hexagonal Ag4Al6Y(11-21) surface (P-6m2); ML-DFT (r2SCAN); surface energy per unit area 0.9 J/m²
hexagonal gallium arsenide (GaAs) (P6_3mc), C on the As site; ML-hybrid DFT (HSE06) (remark: further charges may be stable); trap level E_t − E_v (0/−) 0.0 eV
NbN contact to AlAs (110); ML-DFT (r2SCAN); γ_int 0.5 J/m²
tetragonal GeO2 (100) grown on cubic CuI (100), lattice match 2; ML-r²SCAN+rVV10 with HSE06 band edges; valence band offset E_v(GeO2) − E_v(CuI) -3.4 eV
a-InAsSe (atomic ratio In:As:Se = 23:24:53); ML-r²SCAN+rVV10 (remark: a learned potential made the glass); mass density (ρ) 5.1 g/cm³
orthorhombic yttrium(III) selenide (Y2Se3) (Fddd), Nd on the Y site; ML-hybrid DFT (HSE06) (remark: further charges may be stable; 4f levels left out); trap level E_t − E_v (+/0) 0.0 eV
orthorhombic RbAuH2Sn2O6 (Cmc2_1); ML-r²SCAN+U and HSE06; electronic dielectric constant 3.4
a-Ta–Bi–Ti–O (15.5 at.% Ta, 9.7 at.% Bi, 7.1 at.% Ti and 67.6 at.% O); ML-r²SCAN+rVV10 (remark: a learned potential made the glass); formation energy per atom (E_form) -2.7 eV/atom
orthorhombic GaAgRb4As2Se (Cccm), neutral Se-site vacancy, μ_Se at the Se-rich limit; ML-hybrid DFT (HSE06); E_f 4.2 eV
tetragonal Fe4Li3Si4Ge(001) surface (P4/mmm); ML-DFT (r2SCAN); surface energy per unit area 0.5 J/m²
In0.4375Al0.5625As0.75P0.25/GaAs, pseudomorphic on In0.8125Ga0.1875P(001); ML-HSE06+SOC (remark: this method failed a lab check); valence band offset E_v(In0.4375Al0.5625As0.75P0.25) − E_v(GaAs) -0.5 eV
triclinic In2Mg4As3I5 (P1); ML-DD-r²SCANH with spin-orbit coupling; predicted E_gap 2.6 eV